ML-r2SCAN with spin–orbit coupling gives C₄H₁₂Cl₂PdTe₂ in C2/m an Eg (r2SCAN+SOC) of 1.59 eV.
ML-r2SCAN with spin–orbit coupling gives BaMg₁₁CrP₃N₇ in Pnma an Eg (r2SCAN+SOC) of 0.92 eV.
ML-r2SCAN with spin–orbit coupling predicts that Si₁₄Cl₁₂N₂O₅ in P1̄ has an Eg (r2SCAN+SOC) of 2.41 eV.
ML-r2SCAN with spin–orbit coupling gives Ba₃Al₆Ge₂Os₂S₁₄ in C2/m an Eg (r2SCAN+SOC) of 1.63 eV.